Surrogate-model predictions for materials that may not exist (not calculations):

[ML-r²SCAN] La5SnSe4 (space group P4/mmm): absorptance averaged over the solar spectrum in the opaque limit = 58.4 %
[ML-r²SCAN+U] Al3Ba2O8Y (space group No. 123): C12 = 113 GPa